At the ML-DFT-HSE06 level, orthorhombic AlCd$_{4}$Ga$_{4}$Bi$_{3}$Te$_{16}$ (Imm2) shows a refractive index of 3.14.